Machine-learning estimates for possibly hypothetical materials (not calculations).

compound  theory  remark  result
amorphous Ge14Si12S6Se68  ML-HSE06 hybrid DFT  a learned potential made the glass  estimated electronic band gap ignoring tail states 2.54 eV
amorphous Fe77Cr15Co8  ML-r2SCAN meta-GGA  a learned potential made the glass; the modulus is about 15% above a fully relaxed glass's  elastic modulus (E) 144 GPa